# Neural-network predictions for real and hypothetical materials (not calculations)

compound & space group & functional & bulk modulus [GPa] \\
\hline
K2RbTlBi2Sb2 & P21/c & ML-r²SCAN & 13 \\
Ga4Pt5Ba2 & No. 69 & ML-r²SCAN & 100 \\